According to ML-r2SCAN+rVV10 with HSE06 band edges, a silver-site vacancy (V<sub>Ag</sub>) in AgInMg<sub>2</sub>S<sub>4</sub> (I-42m) (remark: further charges may be stable) has an acceptor level (0/-) above E<sub>v</sub> of 0.59 eV.
At the ML-r2SCAN+rVV10 level, sodium indate (NaInO<sub>2</sub>) (Ibam) shows a predicted E<sub>g</sub> of 2.24 eV.
According to ML-r2SCAN+rVV10, amorphous titanium zirconium silicon oxide (Ti<sub>0.42</sub>Zr<sub>0.3</sub>Si<sub>0.28</sub>O<sub>2</sub>) (remark: a learned potential made the glass) has a density ρ of 3.88 g cm⁻³.
According to ML-r2SCAN+rVV10, C12H8Ag3N3O7 (P-1) has a conduction-band effective mass of 5.4 m_e.
According to ML-DFT-r2SCAN, AuBi<sub>15</sub>Ga<sub>8</sub>O<sub>48</sub>Sc<sub>8</sub> (C2/c) has a shear modulus G of 60 GPa.
At the ML-DFT-r2SCAN level, a C<sub>7</sub>Ge<sub>3</sub>O<sub>20</sub>(013) slab (P2/m) shows a surface energy γ of 0.43 J m-2.
According to ML-r2SCAN+rVV10 with HSE06 band edges, trigonal La<sub>2</sub>O<sub>3</sub>(0001) on a trigonal ThCu<sub>2</sub>P<sub>2</sub>(0001) substrate has a VBO (La<sub>2</sub>O<sub>3</sub> relative to ThCu<sub>2</sub>P<sub>2</sub>) of -2.59 eV.
At the ML-DFT-r2SCAN level, the crystalline Ru<sub>3</sub>Tc–amorphous ZrO<sub>2</sub> interface (remark: a learned potential made the glass) shows a work of separation with slabs frozen at the interface geometry of 1.92 J m-2.